Estimates for ideal, clean interfaces

Ga(010)–RuO2(100) interface
functional: ML-predicted r2SCAN+rVV10
remark: this method has passed no lab check, and failed one on pairs that react
separation work: 2.55 J m⁻²

tetragonal CuInS2(101) grown on cubic CeO2(111)
functional: ML-predicted r2SCAN+rVV10
ideal work of separation (W_sep): 0.72 J m⁻²

monoclinic Pd5B2(100) grown on orthorhombic SiSe2(100)
functional: ML-predicted r2SCAN+rVV10
remark: this method failed a lab check: work of separation
ideal work of separation (W_sep): 0.89 J m⁻²

tetragonal CuAl2(110) grown on cubic FeNi3(100)
functional: ML-predicted r2SCAN+rVV10
ideal work of separation (W_sep): 4.41 J m⁻²